lithium iron tungsten oxide (Li2Fe3WO8) (space group C2)
functional: ML-r2SCAN+U
remark: without LO-TO splitting
highest optical phonon frequency at Γ: 763 cm⁻¹

CaPdZn2 (space group Cmcm)
functional: ML-r2SCAN
remark: without LO-TO splitting
highest optical phonon frequency at Γ: 210 cm⁻¹